# Approximate values from a learned model for materials that may not exist

Nb2Se/6H-SiC (0001) Schottky contact | ML-r2SCAN | interface energy per unit area: 1.62 J/m²
interface between crystalline V3Ag and amorphous HfO2 | ML-r2SCAN (remark: a learned potential made the glass) | unrelaxed W_sep: 2.96 J/m²
Cu2HgSiTe2S2 (space group C2), copper vacancy, in the growth limit that most favours this defect | ML-r2SCAN with HSE06 band edges (remark: further charges may be stable) | defect formation energy E^f for a mid-gap Fermi level: 0.14 eV
Al2(B3O7)(OH) (space group Pnma), Ba on O's site, in the growth that favours it most | ML-r2SCAN with HSE06 band edges (remark: further charges may be stable) | defect formation energy E^f for a mid-gap Fermi level: 5.44 eV
β-Al0.75In0.25GaO3/β-Al1.25Ga0.75O3 interface, coherently strained to (001)-oriented β-Ga2O3 | an ML model of a dielectric-dependent hybrid+SOC (remark: this method failed a lab check) | electron barrier from β-Al0.75In0.25GaO3 into β-Al1.25Ga0.75O3: 0.65 eV
ZrTiZn2 (space group Fm-3m) | ML-r2SCAN | E_f: -0.26 eV/atom
Cd(0001) on Ti-ended Ti2SnC(0001) (211 MAX structure) | ML-r2SCAN+rVV10 (remark: this method failed a lab check) | interfacial work of separation: 2.96 J/m²
K2InNpO6 (space group Fm-3m) | ML-r2SCAN | shear modulus G: 62 GPa